For the model, UB₄Ir₄ gets an ML-estimated average atomic volume of 12.06 Å³ per atom.